# ML estimates for materials that may not exist (not simulated directly)

[ML-r²SCAN with HSE06's shift] a-Zr25Ti8.3O66.7 (remark: a learned potential made the glass; this method failed a lab check): estimated Tauc gap = 4.4 eV
[ML-r²SCAN with HSE06's shift] a-Y16.8Zn11.6Sn11.6O60 (remark: a learned potential made the glass; this method failed a lab check): estimated Tauc gap = 3.4 eV
[ML-r²SCAN with HSE06's shift] a-Sn20.7Te7Si5.7O66.7 (remark: a learned potential made the glass; this method failed a lab check): estimated Tauc gap = 3.0 eV
[ML-r²SCAN with HSE06's shift] a-Hf18.7Nb12.5O68.8 (remark: a learned potential made the glass; this method failed a lab check): estimated Tauc gap = 4.3 eV
[ML-r²SCAN with HSE06's shift] amorphous germanium-antimony-phosphorus-sulfur (26 at.% Ge, 30 at.% Sb, 15 at.% P and 29 at.% S) (remark: a learned potential made the glass; this method failed a lab check): estimated Tauc gap = 0.5 eV
[ML-r²SCAN with HSE06's shift] amorphous W87Co13 oxide (remark: a learned potential made the glass; this method failed a lab check): estimated Tauc gap = 4.0 eV
[ML-r²SCAN with HSE06's shift] amorphous Si28Se41Mg31 (remark: a learned potential made the glass; this method failed a lab check): estimated Tauc gap = 2.6 eV
[ML-r²SCAN with HSE06's shift] a-Zr16.8Al10.9Ge9.8Bi1.6O39N21.9 (remark: a learned potential made the glass; this method failed a lab check): estimated Tauc gap = 3.5 eV
[ML-r²SCAN with HSE06's shift] amorphous Ge25As18Se57 (remark: a learned potential made the glass; this method failed a lab check): estimated Tauc gap = 1.5 eV
[ML-r²SCAN with HSE06's shift] a-Si23.1B10.2Sn1.8O65 (remark: a learned potential made the glass; this method failed a lab check): estimated Tauc gap = 6.1 eV
[ML-r²SCAN with HSE06's shift] amorphous Ge1Te93Se6 (remark: a learned potential made the glass; this method failed a lab check): estimated Tauc gap = 0.5 eV
[ML-r²SCAN with HSE06's shift] amorphous germanium-silicon-arsenic-sulfur (22 at.% Ge, 17 at.% Si, 15 at.% As and 46 at.% S) (remark: a learned potential made the glass; this method failed a lab check): estimated Tauc gap = 1.4 eV
[ML-r²SCAN with HSE06's shift] amorphous silicon-arsenic-selenium (13 at.% Si, 26 at.% As and 61 at.% Se) (remark: a learned potential made the glass; this method failed a lab check): estimated Tauc gap = 1.8 eV
[ML-r²SCAN with HSE06's shift] a-B28.8Ba16.9O42.3N11.9 (remark: a learned potential made the glass; this method failed a lab check): estimated Tauc gap = 4.8 eV
[ML-r²SCAN with HSE06's shift] a-Si23.3Al15.4Zr2.9O24.6N33.9 (remark: a learned potential made the glass; this method failed a lab check): estimated Tauc gap = 3.9 eV
[ML-r²SCAN with HSE06's shift] amorphous Sc84Si16 oxynitride with 14% N (remark: a learned potential made the glass; this method failed a lab check): estimated Tauc gap = 4.4 eV
[ML-r²SCAN with HSE06's shift] amorphous Pb37Hf30Nb22Bi11 oxide (remark: a learned potential made the glass; this method failed a lab check): estimated Tauc gap = 3.5 eV
[ML-r²SCAN with HSE06's shift] amorphous sodium-germanium-selenium (7 at.% Na, 12 at.% Ge and 81 at.% Se) (remark: a learned potential made the glass; this method failed a lab check): estimated Tauc gap = 1.6 eV
[ML-r²SCAN with HSE06's shift] amorphous germanium-antimony-tellurium-selenium (13 at.% Ge, 7 at.% Sb, 5 at.% Te and 75 at.% Se) (remark: a learned potential made the glass; this method failed a lab check): estimated Tauc gap = 1.4 eV
[ML-r²SCAN with HSE06's shift] a-Hf13.6Al11.9Nb8.5O66.1 (remark: a learned potential made the glass; this method failed a lab check): estimated Tauc gap = 4.4 eV
[ML-r²SCAN with HSE06's shift] amorphous tin-sulfur (57 at.% Sn and 43 at.% S) (remark: a learned potential made the glass; this method failed a lab check): estimated Tauc gap = 0.5 eV
[ML-r²SCAN with HSE06's shift] amorphous gallium-arsenic-tellurium-sulfur (12 at.% Ga, 20 at.% As, 37 at.% Te and 31 at.% S) (remark: a learned potential made the glass; this method failed a lab check): estimated Tauc gap = 0.9 eV
[ML-r²SCAN with HSE06's shift] amorphous Ga14Se38Te48 (remark: a learned potential made the glass; this method failed a lab check): estimated Tauc gap = 0.7 eV
[ML-r²SCAN with HSE06's shift] amorphous Sb21Se64Ga15 (remark: a learned potential made the glass; this method failed a lab check): estimated Tauc gap = 1.3 eV